These calculated values have been blurred a little, so none is exact.

System: a substitutional B impurity (Al or Ga site) at the Al<sub>0.25</sub>Ga<sub>0.75</sub>N/GaN(0001) interface (2.85×10¹⁴ atoms/cm²); functional: approximate HSE06 hybrid DFT; change in the band discontinuities ΔE<sub>v</sub> and ΔE<sub>c</sub> (Al<sub>0.25</sub>Ga<sub>0.75</sub>N minus GaN): about -0.01 eV.
We report the approximate r2SCAN meta-GGA Q<sub>d</sub> for diffusion of the Cu<sub>Ni</sub>-V<sub>Ni</sub> complex in fcc Ni as about 2.62 eV.
Modelling substitutional antimony paired with interstitial fluorine in c-Si with approximate HSE06 hybrid DFT, one finds that the association energy for Fermi energy at mid-gap (> 0 is attractive) is 0.50 eV.
Evaluating the association energy for V<sub>Ge</sub><sup>2-</sup> + Li<sub>i</sub><sup>+</sup> ⇌ (V<sub>Ge</sub>–Li<sub>i</sub>)<sup>-</sup> (> 0 is attractive) for the vacancy paired with interstitial lithium in diamond-cubic Ge (Fd-3m) (remark: the atom fills the vacancy) with approximate r2SCAN meta-GGA gives 1.12 eV.
For Nb<sub>2</sub>O<sub>5</sub> (100) with a B<sub>6</sub>O (0001) overlayer, we find the approximate r²SCAN+rVV10 with HSE06 band edges conduction-band offset (B<sub>6</sub>O minus Nb<sub>2</sub>O<sub>5</sub>) to be about -0.47 eV.
Approximate r²SCAN+rVV10 with HSE06 band edges predicts the E<sub>F</sub> − E<sub>v</sub> at the interface for a Mo<sub>2</sub>C (010)/TiO<sub>2</sub> (101) (P4<sub>2</sub>/mnm) Schottky contact (remark: this method failed a lab check: a barrier's change between two metals on one substrate) to be 2.95 eV.
For Al_Ge or Al_Si at the Si<sub>0.75</sub>Ge<sub>0.25</sub>/Si(110) interface (1.19×10¹⁴ atoms/cm²) (remark: the alloy is an ordered stand-in), approximate HSE06 hybrid DFT gives the dopant energy at the interface relative to that in bulk Si<sub>0.75</sub>Ge<sub>0.25</sub> as 0.05 eV.
System: Pb in place of Ge or Si at the interface of Si0.5Ge0.5 on Ge(001) (1.55×10¹⁴ per cm²) (remark: the alloy is an ordered stand-in); functional: approximate r2SCAN meta-GGA; solute partitioning energy from germanium into Si<sub>0.5</sub>Ge<sub>0.5</sub>: -0.02 eV.
Within the approximate r²SCAN+rVV10 with HSE06 band edges approximation, the conduction-band offset (SrAu<sub>2</sub>O<sub>4</sub> minus MgF<sub>2</sub>) for I41/a SrAu2O4(112) on P42/mnm MgF2(110) takes the value -3.1 eV.
The approximate r2SCAN meta-GGA data give the association energy for B<sub>Ga</sub><sup>0</sup> + H<sub>i</sub><sup>-</sup> ⇌ (B<sub>Ga</sub>–H<sub>i</sub>)<sup>-</sup> (> 0 is attractive) for a boron atom occupying a gallium lattice site paired with interstitial hydrogen in zinc-blende GaAs as 0.58 eV.
Question: For a carbon atom occupying an oxygen lattice site paired with a tin atom occupying a hafnium lattice site in monoclinic HfO<sub>2</sub>, what is the metastable (4+/5+) transition level above the valence band in approximate r2SCAN meta-GGA? Answer: about -0.09 eV.
For the dopant energy at the interface relative to that in bulk GaN of Sc in place of Al or Ga at the interface of AlN on GaN(0001) (0.71×10¹⁴ per cm²), approximate r2SCAN meta-GGA yields -0.2 eV.
We consider substitutional nitrogen paired with substitutional tin in C (Fd-3m), for which the approximate r2SCAN meta-GGA lowest obtained energy ΔE<sub>min</sub> at 3.56 Å defect spacing and charge +1, measured from the closest-pair configuration is 1.41 eV.
For C_Ge or C_Si at the Si<sub>0.5</sub>Ge<sub>0.5</sub>/Ge(001) heterointerface (1.55×10¹⁴ atoms/cm²) (remark: the alloy is an ordered stand-in), approximate r2SCAN meta-GGA gives the solute partitioning energy from germanium into Si<sub>0.5</sub>Ge<sub>0.5</sub> as about -0.2 eV.
Based on approximate HSE06 hybrid DFT, the metastable (4-/3-) transition level above the valence band for a tungsten atom occupying a hafnium lattice site paired with an oxygen self-interstitial in HfZrO<sub>4</sub> (Pc, ordered alloy phase) is estimated at 5.45 eV.
Within approximate r2SCAN meta-GGA, the (2-/-) double acceptor level above the valence band for an aluminum atom occupying a germanium lattice site paired with a nitrogen atom occupying an oxygen lattice site in argutite (GeO<sub>2</sub>) comes to 2.32 eV.
Result for Al on Ga's site next to Li on Ga's site in wurtzite GaN (P63mc), approximate HSE06 hybrid DFT level, association energy for neutral pair from neutral constituents (> 0 is attractive): about -0.11 eV.
